1. Bi2 Mo1 O9 Pb1 Y2 (space group C2/m): ML-r²SCAN saturation magnetisation μ_0M_s 0.011 T
2. Li3NiMnScMo2O8 (space group C222): ML-r2SCAN+U saturation magnetisation μ_0M_s 0.003 T